interface of Al0.75Ga0.25As0.375Sb0.625 with Hg0.3125Cd0.25Mg0.4375S0.75Se0.25 grown on InP(001) by ML-HSE06 + SOC (remark: this method failed a lab check) → band offset VBM(first layer) − VBM(second layer) 1.5 eV
In0.875Al0.125P/InAs on InAs(110) by ML-HSE06 + SOC (remark: this method failed a lab check) → band offset VBM(first layer) − VBM(second layer) -0.3 eV